Properties predicted by machine learning for real and hypothetical materials.

[ML-DFT-r2SCAN] amorphous Si52Ge25Fe23 oxide (remark: a learned potential made the glass): zero-frequency dielectric constant = 5.33
[ML-r²SCAN+U] Ni2(O3)(SeO4) (Pmn21, orthorhombic): electron effective mass m* = 2.9 m₀
[ML-DFT-r2SCAN] Bi (I4/mmm), dilute Ge solute: solution energy relative to the elemental solute = 0.65 eV
[ML-r²SCAN with HSE06 band edges] ZrRh3/Si (001) Schottky contact (remark: this method failed a lab check): n-type Schottky barrier height = 0.54 eV
[ML-DFT-HSE06] (11-1)-oriented SrMnB2O5 surface (P21/c, monoclinic), from the bulk band edges: ionization potential = 5.38 eV
[ML-DFT-r2SCAN] LaCu2/InP (110) Schottky contact: interfacial energy σ = -1.40 J m⁻²
[ML-DFT-HSE06] Cd3MnCl8 (R-3m): estimated band-gap energy = 4.35 eV
[ML-HSE06 + spin-orbit coupling] InAs/InSb heterojunction, (001) orientation, at the in-plane lattice constant of GaSb (remark: this method failed a lab check): ΔEv (InAs relative to InSb) = -0.90 eV
[ML-DFT-HSE06] ordered Mg0.5Zn0.5Se (R3m, rhombohedral), Se(Zn) defect (remark: further charges may be stable): (1+/0) donor level above the valence band = 0.73 eV
[ML-DFT-r2SCAN] Mo3Te4 (R-3, rhombohedral) (remark: without LO-TO splitting): highest phonon wavenumber at q = 0 (without LO–TO splitting) = 269 cm^-1
[ML-r²SCAN with HSE06 band edges] Bi5CuS8 (C2, monoclinic), Sn(Bi) defect (remark: further charges may be stable): (1+/0) donor level above the valence band = 0.55 eV
[ML-DFT-r2SCAN] SbO(TaO4) (P212121, orthorhombic): hole eff. mass = 5.3 m₀
[ML-HSE06 + spin-orbit coupling] InGaAs (In fraction 0.25)/AlGaAs (Al fraction 0.5) heterojunction, (001) orientation, at the in-plane lattice constant of GaAs (remark: this method failed a lab check): ΔEc (Al0.5Ga0.5As relative to In0.25Ga0.75As) = 0.62 eV
[ML-r²SCAN with HSE06 band edges] Ti3Cu4/AlN (0001) Schottky contact (remark: this method failed a lab check): n-type Schottky barrier height = 2.81 eV
[ML-r²SCAN+rVV10] Sr2MnOS3 (P2), (011) surface: ionization potential = 4.88 eV
[ML-DFT-r2SCAN] amorphous SiO2–Y2O3 (66.7 mol% SiO2, 33.3 mol% Y2O3) (remark: a learned potential made the glass): estimated bandgap energy with band tails included = 4.64 eV
[an ML model of the study of a defect (r²SCAN, against HSE06's band edges)] PdSi64 (P-43m, cubic), H(i) defect (remark: further charges may be stable): energy of formation of the defect with the Fermi energy at the gap centre, in the growth limit that favours it = 1.47 eV
[ML-r²SCAN+U] PuMn(PO4)2 (P21/m), at 300 K: lattice thermal conductivity without isotope scattering = 3.3 W/m-K
[ML-DFT-r2SCAN] Cd7CoCr22S40 (Cm, monoclinic): formation energy from the elements = -0.99 eV/atom
[ML-DFT-r2SCAN] Sr2InTiS5 (Cmc21, orthorhombic): hole eff. mass = 12.8 m₀
[ML-DFT-r2SCAN] (110)-oriented ZnAuAlO4 surface (Imma, orthorhombic): OH adsorption energy (r2SCAN) = 1.00 eV
[ML-r²SCAN with hybrid band edges] Ta0.9Zr0.1O2.45/1L WS2 (remark: a learned potential made the glass; this method failed a lab check): conduction band offset (CBO, Ta0.9Zr0.1O2.45 relative to WS2) = 0.70 eV
[ML-DFT-HSE06] Ca4N2HI (R-3m, rhombohedral): estimated band-gap energy = 3.21 eV
[ML-r²SCAN+rVV10] (110)-oriented WTbPdGa surface (F-43m, cubic): surface formation energy = 1.44 J m⁻²